Estimated by a model fitted to DFT

{"formula": "baddeleyite-type HfO2", "case": "complex of lithium at a hafnium site and magnesium at a hafnium site", "xc": "ML-predicted HSE06", "binding energy of the complex formed via Li_Hf(-1) + Mg_Hf(-2) → Li_Hf–Mg_Hf(-3) [eV]": 0.41}
{"formula": "bixbyite In2O3", "sg": "Ia-3", "case": "Zn substituting for In beside As in place of one In atom", "xc": "ML-HSE06", "binding energy (positive if they attract) (As_In(+2) + Zn_In(-1) → As_In–Zn_In(+1)) [eV]": 1.04}